Machine-learning estimates for materials that may not exist (not calculations).

[ML-r2SCAN] O6Rb2TeZr (space group R3): effective hole mass = 10.1 m0
[ML-r²SCAN+rVV10] Ag2CdSiTe2Se2 (space group Fmm2): effective hole mass = 0.54 m0
[ML-r²SCAN+rVV10] As4Cs2Mg3Sn (space group C222): effective hole mass = 0.82 m0
[ML-r²SCAN+U] LaV2(As2O7)2 (space group P4/mbm): effective hole mass = 15.9 m0
[ML-r2SCAN] BaY2GeO6 (space group R-3): effective hole mass = 2.17 m0
[ML-r²SCAN+rVV10] AuRb2S4V (space group Fddd): effective hole mass = 1.32 m0
[ML-r2SCAN] Li2S3Th (space group C2/m): effective hole mass = 1.65 m0
[ML-r2SCAN] mercury(II) chromate (space group Cmcm): effective hole mass = 1.62 m0